Estimates, from a fitted model

Columns: ML-estimated static dielectric constant; ML-estimated band gap [eV]
LuVTaO₆ (lutetium vanadium tantalum oxide) | 22.9, 1.83
CaO₇P₂Sr | 8.2, 7.48
K₂IrO₃ (potassium iridium oxide) | 11.3, 0.36
Zn2W3O8 (C2/c) | 12.8, 1.78
ordered Hf₁.₅Ti₀.₅MoO₇ | 23.4, 2.95
ZnZrNb₂O₈ (zinc zirconium niobium oxide) | 26.1, 4.01
Ba0.6Sr1.4HoTaCe0.018O6.036 | 27.8, 4.59
Sr₀.₂₅Co₁.₇₅FeSbO₆ | 15.6, 1.81
orthorhombic CoTeWS₆ (P2₁2₁2) | 13.4, 1.29
hexagonal Er₀.₉₈Ca₀.₀₂MnO₃ (erbium calcium manganese oxide) (P6₃cm) | 16.4, 1.33
K5La3Re6Ge4O27 | 13.5, 1.74
H₂CO₃ | 3.70, 7.69
Sc₀.₃₉In₀.₆₁N (scandium indium nitride) | 19.2, 2.14
K₂NaAlO₃ (potassium sodium aluminum oxide) | 8.8, 4.65
Li₃YbP₂ (lithium ytterbium phosphide) | 18.5, 1.31
CrF₆ (chromium fluoride) | 4.62, 3.07
Na₂SrMo₂O₈ (sodium strontium molybdenum oxide) | 7.7, 4.20
Sr₅Ta₃IrO₁₅ (strontium tantalum iridium oxide) | 29.3, 1.75
Zr₄O₉ (zirconium oxide) | 21.3, 5.31
CaTa₁.₅₅Nb₂.₄₅O₁₁ (calcium tantalum niobium oxide) | 41.1, 3.74
AgTeInMoO₈ | 14.0, 2.79
CaGe₀.₂₁Ir₀.₇₉O₃ | 16.7, 0.46
Er0.8Ca0.2MnO3 | 19.5, 1.56
MgHfN₂ (magnesium hafnium nitride) | 36.7, 2.58
Pb₁.₈₃Mg₀.₂₆Nb₁.₇₄O₆.₃₉ (lead magnesium niobium oxide) | 83, 3.52
SrSn(GeS3)3 | 10.7, 2.74
AgTa₀.₁₉Nb₀.₈₁O₃ (silver tantalum niobium oxide) | 203, 2.79
CaPr₂MnO₆ (calcium praseodymium manganese oxide) | 20.6, 2.05
Hf0.52Zr0.48O2 | 24.0, 5.25
Ba2LaS6Sb | 21.7, 2.10
Zn0.61Mn0.3915Ti0.0585Fe1.94O4 | 16.1, 1.64
CsTa₃ZnO₉ (cesium tantalum zinc oxide) | 24.8, 4.10